A fitted model's guesses for real and hypothetical materials

According to ML-r²SCAN, ZnHfN₂ (Pna2₁, no. 33) (evaluated at temperature T = 300 K) has a frequency below which heat is carried (90%) of 120 cm-1.
At the ML-r2SCAN+rVV10 level, K₂NaPaTe₄ (P2/m, no. 10) (evaluated at temperature T = 300 K) shows a frequency below which heat is carried (90%) of 84 cm-1.
At the ML-r2SCAN+U level, gadolinium tungstate (Pbcn, no. 60) (evaluated at temperature T = 300 K) shows a frequency below which heat is carried (90%) of 129 cm-1.
At the ML-r²SCAN level, Sr₃SnO₄ (Pa3̄, no. 205) (evaluated at temperature T = 300 K) shows a frequency below which heat is carried (90%) of 120 cm-1.
According to ML-r²SCAN, H₂₉C₃₅ (P1̄, no. 2) (evaluated at temperature T = 300 K) has a frequency below which heat is carried (90%) of 120 cm-1.
At the ML-r²SCAN level, K₂Li₂GeS₄ (Fddd, no. 70) (evaluated at temperature T = 300 K) shows a frequency below which heat is carried (90%) of 196 cm-1.
According to ML-r2SCAN+rVV10, Mo2Se9 (P-1) (at 300 K) has a frequency below which heat is carried (90%) of 71.8 cm-1.
At the ML-r²SCAN level, Ca₂UScO₆ (P2₁/c, no. 14) (evaluated at temperature T = 300 K) shows a frequency below which heat is carried (90%) of 217 cm-1.
At the ML-r2SCAN+U level, dizinc titanate (Fm3̄m, no. 225) (evaluated at temperature T = 300 K) shows a frequency below which heat is carried (90%) of 181 cm-1.
At the ML-r²SCAN level, La₂ScGaO₆ (P2₁/c, no. 14) (evaluated at temperature T = 300 K) shows a frequency below which heat is carried (90%) of 205 cm-1.
According to ML-r²SCAN, Ho(TeO₃)I (Pnma, no. 62) (evaluated at temperature T = 300 K) has a frequency below which heat is carried (90%) of 171 cm-1.
At the ML-r²SCAN level, tin niobate (C2/c, no. 15) (evaluated at temperature T = 300 K) shows a frequency below which heat is carried (90%) of 341 cm-1.